# Values estimated by a neural network for possibly hypothetical materials (not calculations)

[ML-r²SCAN] amorphous SnO₂-ZrO₂ (molar ratio 62:38) (remark: a learned potential made the glass): ε(0) = 17.0
[ML-r2SCAN+rVV10] C₄H₆Ag₂Cr₄Br₆O₁₃ (space group P1̄, #2): average electron effective mass = 11.6 m₀
[ML-r2SCAN+D4] NiNaIO₆(0001) surface (space group P312, #149): ionization energy = 5.93 eV
[ML-r²SCAN] In₂ZnSiN₄ (space group Pna2₁, #33): low-frequency dielectric constant = 11.2
[ML-r2SCAN+rVV10] boron arsenate (BAsO₄) (space group P3₁21, #152), neutral oxygen-site vacancy, oxygen chemical potential at its upper limit: defect formation enthalpy ΔHf = 2.67 eV
[ML-r2SCAN0] K2SnF6 (space group P42/mnm): low-frequency dielectric constant = 4.77
[ML-r²SCAN] hafnium (Hf) (space group P6₃/mmc, #194), dilute limit of Ni doping: ΔH_sol (elemental solute reference) = 0.69 eV
[ML-r2SCAN+rVV10 with HSE06 band edges] P3121 BeF2(10-10) on P21 TiSnO4(001) [ferroelectric hafnia (100)]: hole barrier from BeF₂ into TiSnO₄ = -2.88 eV
[ML-HSE06 + spin-orbit coupling] junction between In₀.₂₅Al₀.₇₅N and In₀.₂₅Ga₀.₇₅N on AlN(101̄0) (remark: this method failed a lab check): electron barrier from In₀.₂₅Al₀.₇₅N into In₀.₂₅Ga₀.₇₅N = -0.64 eV
[ML-r2SCAN with HSE06 band edges] LaPd₅ on a N-terminated diamond (111) substrate (remark: this method failed a lab check): φBn = 0.87 eV
[ML-r2SCAN+rVV10] Cu6Ga6S5Se7 (space group I4mm): heat of formation = -0.55 eV/atom
[ML-r²SCAN] BaCaB2O5 (space group P21/c), (010) surface: ionization energy = 5.42 eV
[ML-HSE06 + spin-orbit coupling] junction between In₀.₀₆₂₅Al₀.₉₃₇₅P and In₀.₀₆₂₅Al₀.₇₅Ga₀.₁₈₇₅As on Al₀.₈₁₂₅Ga₀.₁₈₇₅P(001) (remark: this method failed a lab check): electron barrier from In₀.₀₆₂₅Al₀.₉₃₇₅P into In₀.₀₆₂₅Al₀.₇₅Ga₀.₁₈₇₅As = 0.17 eV
[ML-r²SCAN] amorphous SiO₂–Ta₂O₅ (73.4 mol% SiO₂, 26.6 mol% Ta₂O₅) (remark: a learned potential made the glass): predicted bandgap energy with band tails included = 4.05 eV
[ML-r2SCAN+U on a learned potential's paths] SrNiO3 (space group P63/mmc), O migration by the vacancy mechanism, charge: -2, path: the easiest: E_mig = 1.39 eV
[ML-r²SCAN] In₆Ni (space group P4/mmm, #123): heat of formation = -0.03 eV/atom
[ML-r²SCAN] AlZr₄Nb₂C₄Br (space group P6₃/mmc, #194): predicted bandgap energy = 0.00 eV
[ML-r²SCAN] PdAg5Au2 (space group Cm): unscreened plasma frequency = 6.95 eV
[ML-r²SCAN] β-tungsten, dilute limit of Ti doping: ΔH_sol (elemental solute reference) = -0.39 eV
[ML-r²SCAN] copper containing dissolved sulfur at 400 kelvin: Gibbs energy of GB segregation = -1.04 eV
[ML-r2SCAN+rVV10] Mg₉Si₂S₆O₆ (space group P3̄m1, #164) (remark: without LO-TO splitting): highest optical phonon frequency at Γ = 890 1/cm
[ML-HSE] BiMgNa (space group Pbca, #61), bismuth-site vacancy (remark: further charges may be stable): (1+/0) donor level above the valence band = 0.66 eV
[ML-r²SCAN] Sn₂ZnNa₂S₆(100) surface (space group Fdd2, #43): ionization energy = 6.00 eV
[ML-r2SCAN+rVV10 with HSE06 band edges] Cu(111) on ZnAl2O4(001) (spinel structure): φBn = 2.64 eV
[ML-r2SCAN+rVV10] monolayer GeS on PdTe2: energy per unit area to separate the interface into unrelaxed slabs = 0.34 J m⁻²
[ML-r2SCAN with HSE06 band edges] Co₂Si on a Si (100) substrate, with Ga segregation (remark: this method failed a lab check): φBn = 0.61 eV
[ML-r²SCAN] Zn₄Pt₅Ni (space group P4/mmm, #123): predicted bandgap energy = 0.00 eV
[ML-r2SCAN+rVV10, averaged at 300 K] Hg₃Cd₂Zr₅Cl₃₀ (space group P3̄1c, #163): average hole effective mass = 9.4 m₀
[ML-r²SCAN] GaNaK₂F₆(111) surface (space group Fm3̄m, #225): ionization energy = 6.48 eV
[ML-r2SCAN+rVV10] amorphous Ta₂O₅–La₂O₃–ZnO (60 mol% Ta₂O₅, 21.8 mol% La₂O₃, 18.2 mol% ZnO) (remark: a learned potential made the glass): formation energy per atom = -3.15 eV/atom
[ML-r2SCAN+rVV10] amorphous Ge25Te52S23 (remark: a learned potential made the glass): density ρ = 4.68 g/cc
[ML-HSE] RhCuCa₂O₆ (space group P2₁/c, #14): predicted bandgap energy = 0.84 eV